Neural-network predictions for materials that may not exist (not simulated directly).

According to ML-DFT-r2SCAN, BiAgTe2 (P3m1) has a K0 of 43.1 GPa.
According to ML-DFT-r2SCAN, tetragonal Ag1 Ca2 Pd3 Te4 (No. 115) has a K0 of 68 GPa.
At the ML-DFT-r2SCAN level, trigonal Cl2 Sr2 Te1 (No. 164) shows a K0 of 34.0 GPa.
At the ML-r2SCAN+D4 level, CaZr4Bi3Sb (P63/mmc) shows a K0 of 78 GPa.